Machine-learning estimates, not calculations

Task: estimate the surrogate HSE06 result for the +2 state of N-site Te with an adjacent N vacancy in Si3N4 (β-phase).
Answer: migration barrier 4.93 eV

Q: What does estimated HSE06 give for Na(La) diffusing via V(La) in charge state -5 in La2O3 (P-3m1) (hexagonal)?
A: The kinetic barrier to long-range diffusion is 1.67 eV.